Estimated by a model fitted to DFT

Within ML-r2SCAN+rVV10, a film of B2 YAg (100) on monoclinic tantalum oxynitride (100) (remark: this method failed a lab check: work of separation) is found to have a work of separation of 3.38 J/m². ruthenium aluminide (110) in contact with ε-TaN-structured tantalum nitride (112̄0) was studied in ML-r2SCAN+rVV10 (remark: this method has passed no lab check, and failed one on pairs that react), where its work of separation equals 3.15 J/m². Within ML-r2SCAN+rVV10, a film of indium monoselenide (0001) (P6₃/mmc) on orthorhombic platinum tetrafluoride (100) is found to have a work of separation of 0.64 J/m². a film of hexagonal technetium (101̄0) on tetragonal tetrapalladium sulfide (100) was studied in ML-r2SCAN+rVV10, where its work of separation equals 4.1 J/m². Within ML-r2SCAN+rVV10, a film of orthorhombic Sr₂SnS₄ (100) on tetragonal BaZrN₂ (001) is found to have a work of separation of 0.74 J/m². a film of tetragonal BaNb₄O₆ (001) on zinc-blende zinc telluride (100) was studied in ML-r2SCAN+rVV10 (remark: this method failed a lab check: work of separation), where its work of separation equals 1.07 J/m². a film of β-WP₂ (021) on tetragonal zirconium dihydride (101) was studied in ML-r2SCAN+rVV10, where its work of separation equals 2.44 J/m². a film of rhombohedral PdCoO₂ (0001) on tetragonal copper cadmium germanium selenide (001) was studied in ML-r2SCAN+rVV10 (remark: this method failed a lab check: work of separation), where its work of separation equals 2.14 J/m². Pm-3m TiTc(110) on Fm-3m Ir(110) was studied in ML-r2SCAN+rVV10, where its work of separation equals 5.73 J/m². Within ML-r2SCAN+rVV10, a film of L10 NbIr (110) on cubic scandium trialuminide (110) is found to have a work of separation of 4.12 J/m². a film of rosiaite-type lead metaantimonate (112̄0) on orthorhombic distrontium silicide (100) was studied in ML-r2SCAN+rVV10, where its work of separation equals 2.2 J/m². P63/mmc Tb(0001) on P63/mmc Zr2InN(10-10) was studied in ML-r2SCAN+rVV10, where its work of separation equals 2.12 J/m². Within ML-r2SCAN+rVV10, a film of AuCu3-type TmIn₃ (100) on orthorhombic nickel germanide (001) is found to have a work of separation of 2.2 J/m². Within ML-r2SCAN+rVV10, a film of rhombohedral bismuth telluride (0001) on cubic copper(I) iodide (111)B is found to have a work of separation of 0.26 J/m². Within ML-r2SCAN+rVV10, a film of β-Mo₂N (101) on tetragonal germanium dioxide (100) (remark: this method failed a lab check: work of separation) is found to have a work of separation of 2.67 J/m². a film of orthorhombic copper monotelluride (001) on tetragonal Sr₃Ti₂O₇ (001) was studied in ML-r2SCAN+rVV10 (remark: this method failed a lab check: work of separation), where its work of separation equals 0.33 J/m².